Calculated results with some random noise added

The C$_\text{N}$-Al$_\text{B}$ complex in h-boron nitride (P6$_{3}$/mmc) was studied in approximate DFT-HSE06, where its pair binding energy (Fermi energy at mid-gap, energy cost of separating the pair) equals -0.52 eV.